Calculated results with some random noise added

4H-SiC (P63mc), B on Si's site; approximate HSE06; transition level for 0/-1 relative to the VBM: -0.08 eV
β-Ga2O3 (C2/m), complex of Hf at a Ga site and a missing O atom; approximate HSE06 (remark: at or just beyond a band edge in HSE06); +1/0 level, VBM-referenced: 4.11 eV
α-Al2O3 (R-3c), Y on Al's site next to Y on Al's site; approximate HSE06; pair binding energy at total charge -1: 0.49 eV
CoSi2, Al on the Co site paired with a Co vacancy, fluorite-type; approximate r2SCAN; kinetic barrier to long-range diffusion (in all three dimensions): 3.05 eV
bixbyite In2O3, carbon atom occupying an oxygen site next to tungsten on the indium site; approximate HSE06 (remark: C_O–W_In(+6) has rearranged away from the named sites; the host may rearrange around C_O–W_In(+6); C_O–W_In(+6) may not be converged; the host may rearrange around C_O(+4); a level of C_O–W_In may be missing); binding energy (positive if they attract) (C_O(+4) + W_In(+3) + e⁻ → C_O–W_In(+6)): -2.72 eV
wurtzite ZnO (P63mc), Ga_Zn-V_Zn pair; approximate HSE06; fixed-charge binding energy for Ga_Zn(+1) + v_Zn(-1) → Ga_Zn–v_Zn(0): 0.4 eV
silicon, As occupying one Si site next to substitutional Sb on the Si site; approximate HSE06; pair binding energy at total charge 0: -0.22 eV
wurtzite GaN (P63mc), S on N's site next to Sn on Ga's site; approximate HSE06; binding energy (positive if they attract) (Fermi level at the conduction band's bottom): -1.1 eV
monoclinic ZrO2, interstitial Au atom in charge state +3; approximate r2SCAN; migration barrier (within the (1 0 0) plane): 3.61 eV
cubic Y2O3 (Ia-3), one Zr atom in place of a host Y atom paired with Ca on the Y sublattice at nearest-neighbour distance; approximate HSE06; energy of the 0/-1 transition above the valence band top: 5.3 eV
quartz-type GeO2, Pd interstitial [+2]; approximate r2SCAN; migration barrier (along [0 0 1]): 0.96 eV
α-quartz SiO2, nearest-neighbor pair of a missing Si atom and As at a Si site; approximate HSE06 (remark: As_Si–v_Si(+1) may not be converged); E(+1/0) − E_VBM: 2.67 eV
BN (F-43m), C_B-C_N complex; approximate HSE06; neutral complex dissociation energy: 6.63 eV
polar orthorhombic HfO2, Ni interstitial with charge +2, unpaired electrons: 2; approximate r2SCAN; hopping barrier for long-range diffusion (along [0 0 1]): 2.73 eV
C (Fd-3m), Be on C's site next to Be on C's site; approximate HSE06; binding energy of the complex formed via Be_C(-1) + Be_C(0) → Be_C–Be_C(-1): 2.9 eV
Hf0.5Zr0.5O2 in hafnia's polar orthorhombic form, with Hf and Zr in alternate (001) planes, W substituting for Hf and Si on the Hf sublattice on neighbouring sites; approximate HSE06 (remark: some electrons of Si_Hf–W_Hf(-3) may be the host's own; some electrons of Si_Hf–W_Hf(-6) may be the host's own; Si_Hf–W_Hf(-6) may not be converged; the host may rearrange around Si_Hf–W_Hf(-6)); ε(-3/-6) measured down from the conduction band edge: -0.24 eV
fluorite CaF2, Ti on Ca moving with a neighbouring V_Ca with charge 0; approximate HSE06; migration energy (in all three dimensions): 1.5 eV
bulk 2H-WSe2, nearest-neighbor pair of a H interstitial and Mo at a W site; approximate HSE06; binding energy in the neutral charge state: 0.56 eV
orthorhombic Si2N2O, nearest-neighbour configuration of the O-on-N substitution and substitutional O on the N site; approximate HSE06; charge-conserving binding energy for O_N(+1) + O_N(+1) → O_N–O_N(+2): -0.84 eV
SnO2, Ag(i) with charge +1, rutile; approximate r2SCAN; migration barrier (along [0 0 1]): 0.07 eV